Machine-learning estimates, not calculations

At the ML-r2SCAN+rVV10 level, a film of CaZn2As2(10-11) [P-3m1] on TlBiS2(10-11) [R-3m] shows a work of separation W_sep of 0.67 J m-2.

At the ML-r2SCAN+rVV10 level, a film of Co2B(110) [I4/mcm] on LiPb(10-11) [R-3m] shows a work of separation W_sep of 2.77 J m-2.

At the ML-r2SCAN+rVV10 level, a film of YPt3(100) [Pm-3m] on Pd(111) [Fm-3m] shows a work of separation W_sep of 3.75 J m-2.

According to ML-r2SCAN+rVV10, Cmcm LaRh(010) on Pm-3m TiRe(110) has a work of separation W_sep of 2.83 J m-2.

At the ML-r2SCAN+rVV10 level, Pm-3m MgAg(110) on P-43m Cu3VSe4(110) (remark: this method failed a lab check: work of separation) shows a work of separation W_sep of 1.06 J m-2.

According to ML-r2SCAN+rVV10, a film of BiOCl(001) [P4/nmm] on NdScO3(001) [Pnma] has a work of separation W_sep of 0.62 J m-2.

At the ML-r2SCAN+rVV10 level, a film of Ag2SO4(011) [Fddd] on CuI(110) [F-43m] shows a work of separation W_sep of 0.65 J m-2.

According to ML-r2SCAN+rVV10, a film of TiAl(101) [P4/mmm] on Tc(10-11) [P63/mmc] has a work of separation W_sep of 5.27 J m-2.

According to ML-r2SCAN+rVV10, Pm-3m LaCd(100) on I4/mcm Cr5B3(101) has a work of separation W_sep of 3.42 J m-2.

At the ML-r2SCAN+rVV10 level, a film of PdGa(111) [P213] on Fe(110) [Im-3m] shows a work of separation W_sep of 3.26 J m-2.

According to ML-r2SCAN+rVV10, La(001)/diamond-structured C(001) (remark: this method failed its lab check) has a work of separation W_sep of 3 J m-2.

According to ML-r2SCAN+rVV10, a film of IrO2(101) [P42/mnm] on Pd7Se4(010) [P21212] has a work of separation W_sep of 1.67 J m-2.

At the ML-r2SCAN+rVV10 level, Cmcm CrB(021) on Fm-3m Cu(110) shows a work of separation W_sep of 4.82 J m-2.

At the ML-r2SCAN+rVV10 level, Co(0001)/Ti2N(111) (remark: this method has passed no lab check, and failed one on pairs that react) shows a work of separation W_sep of 3.65 J m-2.

According to ML-r2SCAN+rVV10, Pm-3m TiIr3(110) on I-42m Cu2ZnGeS4(001) (remark: this method failed a lab check: work of separation) has a work of separation W_sep of 2.31 J m-2.

At the ML-r2SCAN+rVV10 level, Fd-3m C(100) on F-43m BN(110) shows a work of separation W_sep of 3.71 J m-2.

At the ML-r2SCAN+rVV10 level, a film of BaCu2O2(100) [I41/amd] on K3P(10-10) [P63/mmc] shows a work of separation W_sep of 0.85 J m-2.

According to ML-r2SCAN+rVV10, Pt(111)/YF3(111) (remark: this method failed a lab check: a work of adhesion's change between two substrates) has a work of separation W_sep of 0.59 J m-2.

At the ML-r2SCAN+rVV10 level, P-43m Cu3VSe4(100) on F-43m GaP(100) shows a work of separation W_sep of 1.14 J m-2.

At the ML-r2SCAN+rVV10 level, a film of NdCd(100) [Pm-3m] on RbTbS2(10-14) [R-3m] (remark: this method failed a lab check: work of separation) shows a work of separation W_sep of 1.39 J m-2.

At the ML-r2SCAN+rVV10 level, a film of YCu5(11-21) [P6/mmm] on MoS2(0001) [P63/mmc] (remark: this method failed a lab check: work of separation) shows a work of separation W_sep of 1.25 J m-2.

At the ML-r2SCAN+rVV10 level, I4/mcm CuAl2(110) on P-6m2 WN(0001) shows a work of separation W_sep of 5.05 J m-2.

According to ML-r2SCAN+rVV10, a film of Au(110) [Fm-3m] on NbFeSb(110) [F-43m] (remark: this method failed a lab check: work of separation) has a work of separation W_sep of 2.78 J m-2.

According to ML-r2SCAN+rVV10, a film of FeNi3(111) [Pm-3m] on Ir(111) [Fm-3m] has a work of separation W_sep of 4.92 J m-2.

According to ML-r2SCAN+rVV10, Pm-3m HfIr3(100) on Ibam Ti6Ge5(010) has a work of separation W_sep of 4.9 J m-2.

According to ML-r2SCAN+rVV10, a film of NdPdBi(100) [F-43m] on Li2Te(110) [Fm-3m] has a work of separation W_sep of 0.66 J m-2.

At the ML-r2SCAN+rVV10 level, a film of MgAu(110) [Pm-3m] on BiAlO3(11-20) [R3c] (remark: this method failed a lab check: work of separation) shows a work of separation W_sep of 1.48 J m-2.

According to ML-r2SCAN+rVV10, a film of LiTa3O8(110) [C2/c] on GaF3(10-14) [R-3c] has a work of separation W_sep of 1.03 J m-2.

At the ML-r2SCAN+rVV10 level, P63/mmc Ti3SiC2(0001) on I-42d ZnCN2(110) (remark: this method failed a lab check: work of separation) shows a work of separation W_sep of 2.33 J m-2.

At the ML-r2SCAN+rVV10 level, a film of CuScS2(11-20) [P3m1] on MgB7(011) [Imma] shows a work of separation W_sep of 1.86 J m-2.

At the ML-r2SCAN+rVV10 level, a film of TaO2(101) [P42/mnm] on MgNb2O6(100) [Pbcn] (remark: this method failed a lab check: work of separation) shows a work of separation W_sep of 1.64 J m-2.

At the ML-r2SCAN+rVV10 level, a film of Rh2P(111) [Fm-3m] on CaZnF4(112) [I41/a] (remark: this method failed a lab check: work of separation) shows a work of separation W_sep of 0.77 J m-2.